# Properties predicted by machine learning for possibly hypothetical materials

With ML-r²SCAN+rVV10, we obtain for the Ga(010)/ML arsenene junction an unrelaxed work of adhesion of 0.92 J m⁻².